formula & method & remark & work per unit area to separate the interface into two free surfaces [J/m2] \\
\hline
CaHCl(001) [P4/nmm]/Cs$_2$Se$_3$(010) [Cmc2$_1$] junction & ML-r2SCAN+rVV10 & this method failed a lab check & 0.21 \\
Sn(100) [I4$_1$/amd]/CdAs$_2$(100) [I4$_1$22] junction & ML-r2SCAN+rVV10 & this method failed a lab check & 0.72 \\
P-4m2 InGaSb2(100) [zincblende (110)] on Pnnm RuSb2(110) & ML-r2SCAN+rVV10 & this method failed a lab check & 1.11 \\
FePd(100) [P4/mmm]/LaCuOS(102) [P4/nmm] junction & ML-r2SCAN+rVV10 & this method failed a lab check & 1.79 \\
Te(10-10) [P3$_1$21]/SrTiO$_3$(100) [Pm-3m] junction & ML-r2SCAN+rVV10 & this method failed a lab check & 0.37 \\
I-42d ZnCN2(110) on P63/mmc V2AlC(10-10) & ML-r2SCAN+rVV10 & this method failed a lab check & 1.12 \\
Ti(0001) [P6$_3$/mmc]/Cu$_2$ZnSiTe$_4$(001) [I-42m] junction & ML-r2SCAN+rVV10 & this method failed a lab check & 2.56 \\
Rh(100) [Fm-3m]/Cu$_3$NbSe$_4$(100) [P-43m] junction & ML-r2SCAN+rVV10 & this method failed a lab check & 1.87 \\
Ag(111) [Fm-3m]/CoSi$_2$(110) [Fm-3m] junction & ML-r2SCAN+rVV10 & this method failed a lab check & 2.41 \\
K$_3$As(0001) [P6$_3$/mmc]/KMgF$_3$(100) [Pm-3m] junction, coincidence cell 3 & ML-r2SCAN+rVV10 & this method failed a lab check & 0.64 \\
CsCl(110) [Pm-3m]/BaSnO$_3$(110) [Pm-3m] junction & ML-r2SCAN+rVV10 & this method failed a lab check & 0.66 \\
SiC(111)B [F-43m]/TiO$_2$(100) [P4$_2$/mnm] junction & ML-r2SCAN+rVV10 & this method failed a lab check & 2.24 \\
Sm$_2$O$_2$S(01-11) [P-3m1]/Nb$_3$Se$_4$(10-10) [P6$_3$/m] junction & ML-r2SCAN+rVV10 & this method failed a lab check & 1.00 \\
P21/c MoO2(010) on P63/mmc Nb2GaC(0001) & ML-r2SCAN+rVV10 & this method failed a lab check & 3.79 \\
LaMg(110) [Pm-3m]/Te$_2$O$_5$(001) [P2$_1$] junction, coincidence cell 3 & ML-r2SCAN+rVV10 & this method failed a lab check & 4.83 \\
C2/m Ga2O3(100) on Im-3m V(100) & ML-r2SCAN+rVV10 & this method failed a lab check & 3.08 \\
FePt(001) [P4/mmm]/ZrO$_2$(001) [P4$_2$/nmc] junction & ML-r2SCAN+rVV10 & this method failed a lab check & 1.97 \\
Mo$_3$B$_2$(110) [P4/mbm]/CaIn$_2$P$_2$(10-10) [P6$_3$/mmc] junction, coincidence cell 2 & ML-r2SCAN+rVV10 & this method failed a lab check & 2.01 \\
IrO$_2$(110) [P4$_2$/mnm]/NaRhO$_2$(10-14) [R-3m] junction & ML-r2SCAN+rVV10 & this method failed a lab check & 2.01 \\
SrN$_2$O$_6$(110) [Pa-3]/LaYO$_3$(001) [Pnma] junction & ML-r2SCAN+rVV10 & this method failed a lab check & 0.92 \\
Ti$_3$O(10-11) [P-31c]/CuAlSe$_2$(110) [I-42d] junction & ML-r2SCAN+rVV10 & this method failed a lab check & 2.40 \\
WSi$_2$(110) [I4/mmm]/BaSi$_2$O$_5$(100) [Pnma] junction & ML-r2SCAN+rVV10 & this method failed a lab check & 0.39 \\
Pnma BaCl2(100) on Im-3m Mo(111) & ML-r2SCAN+rVV10 & this method failed a lab check & 0.94 \\
LaOS(110) [Cmce]/CuInSe$_2$(101) [I-42d] junction & ML-r2SCAN+rVV10 & this method failed a lab check & 0.72 \\
Ge$_4$As$_2$Te$_7$(0001) [R-3m]/WS$_2$(0001) [P6$_3$/mmc] junction & ML-r2SCAN+rVV10 & this method failed a lab check & 0.29 \\
PtCoO$_2$(01-12) [R-3m]/NbP(001) [I4$_1$md] junction & ML-r2SCAN+rVV10 & this method failed a lab check & 3.90 \\
TaB$_2$(0001) [P6/mmm]/La$_2$O$_2$Te(103) [I4/mmm] junction & ML-r2SCAN+rVV10 & this method failed a lab check & 1.78 \\
Gd$_2$BiO$_2$(001) [I4/mmm]/SrMoO$_4$(001) [I4$_1$/a] junction & ML-r2SCAN+rVV10 & this method failed a lab check & 1.90 \\
Lu$_2$O$_3$(110) [Ia-3]/RuAl$_2$(111) [Fddd] junction & ML-r2SCAN+rVV10 & this method failed a lab check & 1.86 \\
MgF$_2$(101) [P4$_2$/mnm]/Pd$_4$Se(100) [P-42$_1$c] junction & ML-r2SCAN+rVV10 & this method failed a lab check & 0.69 \\
Ti$_2$AlC(0001) [P6$_3$/mmc]/Ti$_2$InN(0001) [P6$_3$/mmc] junction & ML-r2SCAN+rVV10 & this method failed a lab check & 4.85 \\
KCl(100) [Fm-3m]/Ge(111) [Fd-3m] junction & ML-r2SCAN+rVV10 & this method failed a lab check & 0.31 \\